monoclinic Cd1 Hf8 O16 Ru1 S3 [No. 5] by ML-r²SCANh -> high-frequency dielectric constant ε∞ 5.06
amorphous Se₉₁B₉ by ML-r²SCAN with HSE06's shift (remark: a learned potential made the glass; this method failed a lab check) -> predicted band gap energy by the Tauc method 1.53 eV
monoclinic ordered ZrW₀.₁₂₅Mo₁.₈₇₅O₈ [No. 8] by ML-r²SCANh -> εs 11.4
hexagonal manganese diboride [No. 191] by ML-r²SCAN -> average linear thermal expansivity at T = 300 K 8.2 ppm/K
bismuth in ruthenium at 900 K by ML-r²SCAN -> free energy of grain boundary segregation -1.02 eV
Tl5Se2I [I4/mcm], (112) surface, from the bulk band edges by ML-HSE -> ionisation energy 4.13 eV
P4/mmm TaRu(110) on Fm-3m ZrO2(111) by ML-r²SCAN+rVV10 (remark: this method failed a lab check) -> ideal work of separation 2.26 J m-2
InAs0.6875Sb0.3125/Zn0.3125Cd0.6875Se on InAs(001) by ML-HSE06+SOC (remark: this method failed a lab check) -> conduction band offset Ec(Zn₀.₃₁₂₅Cd₀.₆₈₇₅Se) − Ec(InAs₀.₆₈₇₅Sb₀.₃₁₂₅) 0.30 eV
monolayer SnS in contact with RuO₂(110) by ML-r²SCAN+rVV10 with HSE06 band edges (remark: this method failed a lab check) -> n-type Schottky barrier height 1.25 eV
monoclinic Bi1 O2 Rb1 [No. 15] by ML-HSE -> predicted Eg 3.09 eV
hexagonal Ba2 Ge3 Rh6 [No. 189] by ML-r²SCAN -> ωp 2.62 eV
Ti3In4Al2 [Cmcm], (130) surface by ML-r²SCAN -> surface energy 1.15 J m-2
Ba3La2Sb4 [C2/c], (001) surface, from the bulk band edges by ML-r²SCAN -> ionisation energy 2.86 eV
PdSn₃ deposited on 4H-SiC(0001̄) by ML-r²SCAN with HSE06 band edges (remark: this method failed a lab check) -> n-type Schottky barrier height 2.43 eV
Ca3PbSe4 [Pmmm] by ML-r²SCAN+rVV10 -> E_f -1.92 eV per atom
rhombohedral Cr1 Mn1 O8 Rb3 [No. 160] by ML-HSE -> high-frequency dielectric constant ε∞ 2.82